Task: estimate the ML-r²SCAN result for Y2HfTi2N4 [Cm].
Answer: D(E_F) 0.342 per eV per atom

Task: estimate the ML-r²SCAN result for CuPd9In2 [R-3m].
Answer: D(E_F) 0.86 per eV per atom

Q: What does ML-r²SCAN give for La4Rh3Hf [Pmm2]?
A: The D(E_F) is 0.77 per eV per atom.

Q: What does ML-r2SCAN+rVV10 give for SnGe [Pm-3m]?
A: The D(E_F) is 0.550 per eV per atom.

Q: What does ML-r²SCAN give for Nb3AlC2 [P63/mmc]?
A: The D(E_F) is 0.236 per eV per atom.

Task: estimate the ML-r²SCAN result for SrPd3 [P63/mmc].
Answer: D(E_F) 0.72 per eV per atom

Task: estimate the ML-r²SCAN result for Al12Ga4Cu3Pd3 [C2/m].
Answer: D(E_F) 0.238 per eV per atom

Q: What does ML-r2SCAN+rVV10 give for Ni5Sb2 [C2/m]?
A: The D(E_F) is 0.668 per eV per atom.

Task: estimate the ML-r²SCAN result for MnCr3Zn4 [P-43m].
Answer: D(E_F) 0.295 per eV per atom

Task: estimate the ML-r²SCAN result for La5Ni6 [I4/mmm].
Answer: D(E_F) 0.79 per eV per atom

Task: estimate the ML-r²SCAN result for Pd6FSb [P4/mmm].
Answer: D(E_F) 0.479 per eV per atom

Q: What does ML-r²SCAN give for Mn8Zn3Co2Ge3 [Pmm2]?
A: The D(E_F) is 0.476 per eV per atom.

Q: What does ML-r²SCAN give for Fe2B8OsRu [Pbam]?
A: The D(E_F) is 0.189 per eV per atom.

Q: What does ML-r²SCAN give for Y2AuRu3Si4 [P-4m2]?
A: The D(E_F) is 0.428 per eV per atom.

Q: What does ML-r²SCAN give for Y2CrB6 [P6/mmm]?
A: The D(E_F) is 0.137 per eV per atom.

Task: estimate the ML-r²SCAN result for Y2Au3Zn [R-3m].
Answer: D(E_F) 0.569 per eV per atom

Task: estimate the ML-r²SCAN result for La4Zr4Fe3Ni4Rh3 [P-42m].
Answer: D(E_F) 0.668 per eV per atom

Task: estimate the ML-r²SCAN result for Sc3Cr3Co4B8 [Pmm2].
Answer: D(E_F) 0.390 per eV per atom

Q: What does ML-r²SCAN give for YAu3Al [I4mm]?
A: The D(E_F) is 0.429 per eV per atom.

Q: What does ML-r2SCAN+rVV10 give for BaCoTe3 [Pnma]?
A: The D(E_F) is 0.299 per eV per atom.

Q: What does ML-r²SCAN give for SrCu2Ga2 [P4/nmm]?
A: The D(E_F) is 0.464 per eV per atom.

Q: What does ML-r²SCAN give for NbZn2In2Ni5 [P4/mmm]?
A: The D(E_F) is 0.590 per eV per atom.

Task: estimate the ML-r²SCAN result for La2Rh4AlGa3 [P-4m2].
Answer: D(E_F) 0.490 per eV per atom

Q: What does ML-r²SCAN give for Mg2Zn2FeNi18Ru [P1]?
A: The D(E_F) is 0.708 per eV per atom.

Q: What does ML-r²SCAN give for HfPdIn2 [Cmcm]?
A: The D(E_F) is 0.369 per eV per atom.

Q: What does ML-r²SCAN give for Y6Au5Cu [Cmmm]?
A: The D(E_F) is 0.509 per eV per atom.

Task: estimate the ML-r²SCAN result for IrPtZnAl [Cmcm].
Answer: D(E_F) 0.241 per eV per atom

Task: estimate the ML-r²SCAN result for LaTa2CoSi3GeIr [I4mm].
Answer: D(E_F) 0.467 per eV per atom

Task: estimate the ML-r²SCAN result for MgZrPd2Ga2 [P-3m1].
Answer: D(E_F) 0.546 per eV per atom

Q: What does ML-r²SCAN give for Zn11Ga [I41/amd]?
A: The D(E_F) is 0.214 per eV per atom.

Task: estimate the ML-r²SCAN result for YNi3AgPt3 [C2/m].
Answer: D(E_F) 0.73 per eV per atom

Task: estimate the ML-r²SCAN result for Ni6Rh2Zn [C2/m].
Answer: D(E_F) 0.87 per eV per atom